{"formula": "ZrTa₂Sb", "sg": "R3m", "xc": "ML-r2SCAN+rVV10", "shear modulus [GPa]": 51}
{"formula": "olivine-type Mg₂SiSe₄", "case": "Si on the Se site, in the growth that favours it most", "xc": "ML-r2SCAN+rVV10 with HSE06 band edges", "remark": "further charges may be stable", "formation energy with Fermi level in mid gap [eV]": 3.25}